Machine-learning estimates, not calculations

{"formula": "film of monoclinic Ir4Si5 (10-1) on monoclinic Nb6C5 (110)", "xc": "estimated r2SCAN+rVV10", "work of separation [J/m²]": 3.51}
{"formula": "film of orthorhombic SrRuO3 (010) on cubic HoS (100)", "xc": "estimated r2SCAN+rVV10", "work of separation [J/m²]": 4.39}
{"formula": "film of orthorhombic IrGe (001) on orthorhombic RbO (001)", "xc": "estimated r2SCAN+rVV10", "remark": "this method failed a lab check: work of separation", "work of separation [J/m²]": 0.52}
{"formula": "film of tetragonal MnF2 (100) on cubic ZnSe (110)", "xc": "estimated r2SCAN+rVV10", "work of separation [J/m²]": 0.34}
{"formula": "film of hexagonal Ru (0001) on orthorhombic AuSn4 (010)", "xc": "estimated r2SCAN+rVV10", "work of separation [J/m²]": 2.77}
{"formula": "film of orthorhombic BaCl2 (100) on cubic ScPtSb (100)", "xc": "estimated r2SCAN+rVV10", "work of separation [J/m²]": 0.74}
{"formula": "R-3m Ti5Al2C3(0001) on C2/m Ni3Sn4(20-1)", "xc": "estimated r2SCAN+rVV10", "work of separation [J/m²]": 3.57}
{"formula": "film of hexagonal Zr5Ge3 (10-10) on hexagonal Nb2GaC (0001)", "xc": "estimated r2SCAN+rVV10", "work of separation [J/m²]": 4.31}
{"formula": "film of hexagonal MgTe (10-10) on tetragonal Th2N2Te (101)", "xc": "estimated r2SCAN+rVV10", "work of separation [J/m²]": 0.72}
{"formula": "film of orthorhombic Sr2In2O5 (100) on hexagonal AgCoO2 (10-10)", "xc": "estimated r2SCAN+rVV10", "work of separation [J/m²]": 1.35}
{"formula": "film of tetragonal ZrAl3 (101) on cubic CoAl (110)", "xc": "estimated r2SCAN+rVV10", "work of separation [J/m²]": 3.15}
{"formula": "film of tetragonal TaRu (111) on tetragonal WSi2 (001)", "xc": "estimated r2SCAN+rVV10", "work of separation [J/m²]": 4.72}
{"formula": "film of tetragonal TlInSe2 (110) on cubic YNiSb (110)", "xc": "estimated r2SCAN+rVV10", "work of separation [J/m²]": 1.43}
{"formula": "film of cubic Li (110) on cubic BaMoO3 (100)", "xc": "estimated r2SCAN+rVV10", "work of separation [J/m²]": 1.9}
{"formula": "film of hexagonal LiPd (0001) on orthorhombic SrCO3 (100)", "xc": "estimated r2SCAN+rVV10", "remark": "this method failed a lab check: work of separation", "work of separation [J/m²]": 0.92}
{"formula": "film of hexagonal NbAu2 (10-10) on orthorhombic BaSiO3 (001)", "xc": "estimated r2SCAN+rVV10", "remark": "this method failed a lab check: work of separation", "work of separation [J/m²]": 2.05}
{"formula": "Fm-3m HoS(100) on Cmcm BaCu4S3(010)", "xc": "estimated r2SCAN+rVV10", "remark": "this method failed a lab check: work of separation", "work of separation [J/m²]": 0.91}
{"formula": "Fd-3m YPt2(110) on P63/mmc Mg(0001)", "xc": "estimated r2SCAN+rVV10", "work of separation [J/m²]": 2.68}
{"formula": "Cmcm TiSi2(001) on I-42d CuInS2(101)", "xc": "estimated r2SCAN+rVV10", "remark": "this method failed a lab check: work of separation", "work of separation [J/m²]": 1.06}
{"formula": "V (110) on top of C49-structured HfSi2 (101)", "xc": "estimated r2SCAN+rVV10", "remark": "this method has passed no lab check, and failed one on pairs that react", "work of separation [J/m²]": 3.94}
{"formula": "Cd(0001) on YF3(001) (β-YF3 structure)", "xc": "estimated r2SCAN+rVV10", "remark": "this method failed a lab check: a work of adhesion's change between two substrates", "work of separation [J/m²]": 0.37}
{"formula": "film of cubic HfIr3 (100) on rhombohedral MoB2 (10-14)", "xc": "estimated r2SCAN+rVV10", "work of separation [J/m²]": 4.67}
{"formula": "film of rhombohedral NiS (11-20) on hexagonal ThIr5 (10-10)", "xc": "estimated r2SCAN+rVV10", "work of separation [J/m²]": 3.05}
{"formula": "film of tetragonal Co2B (110) on cubic NbO (100)", "xc": "estimated r2SCAN+rVV10", "work of separation [J/m²]": 4.56}